amorphous SiO2/HfO2 with an oxide layer of 75% Te and 25% W; ML-r2SCAN (remark: a learned potential made the glass; this method failed a lab check; the HfO2 is largely crystalline); V_t shift: -0.840 V
Rb2ZrAg2W (space group P6_3mc, hexagonal); ML-PBEsol; predicted band gap E_g: 0.00 eV